Estimated by a model fitted to DFT

Formula	Method	Separation work [J/m²]
rhombohedral sodium bismuthate (0001)/tetragonal scandium phosphate (110) interface	ML-r²SCAN+rVV10	0.52
face-centered cubic silver (110)/cubic CoGa (110) interface	ML-r²SCAN+rVV10	2.54